Machine-learning estimates, not calculations

ML-estimated hybrid DFT (HSE06) predicts that Hf on Ga's site next to Sn on Ga's site in wurtzite GaN (space group P63mc) (remark: shallow levels aren't counted) has a (1+/0) CTL above the VBM of 3.17 eV. surrogate hybrid DFT (HSE06) predicts that the Ag_C-O_C complex in 3C-silicon carbide (space group F-43m) (remark: shallow levels aren't counted) has a (2+/1+) CTL above the VBM of 0.45 eV. ML-estimated hybrid DFT (HSE06) predicts that the O_Ge-Sn_Ge complex in alpha-quartz germanium dioxide (space group P3121) (remark: shallow levels aren't counted) has a (0/2-) CTL above the VBM of 4.26 eV. ML-predicted hybrid DFT (HSE06) gives the Ca_Al-Li_Al complex in sapphire (alumina) (remark: shallow levels aren't counted) a (0/1-) CTL above the VBM of 1.41 eV.